Estimates for ideal, clean interfaces

[ML-predicted r²SCAN+rVV10] P63/mmc Tb(10-10) on I4/mcm Cr5B3(001): interfacial work of separation = 4.24 J/m^2